crystal	symmetry	theory	electron density-of-states effective mass [m_0]
Na2LiAlH6	Fm-3m	ML-r²SCAN	0.5
Ce1 Cl1 H2	No. 63	ML-r²SCAN+U	11